SrHf15O31 (P1), neutral O vacancy, O-rich by ML-r2SCAN+U -> energy of formation 6.1 eV
Co3Pt3Sn2Bi4 (P-3m1), neutral Vac_Pt defect, Pt-rich conditions by ML-r2SCAN+rVV10 -> energy of formation 0.8 eV
Mg6Sc5N9 (R-3m), neutral N vacancy, N-rich by ML-r2SCAN meta-GGA -> energy of formation 3.0 eV
Cu2ZnSnSe4 (I-42m), neutral Se vacancy, Se-rich by ML-r2SCAN meta-GGA -> energy of formation 1.9 eV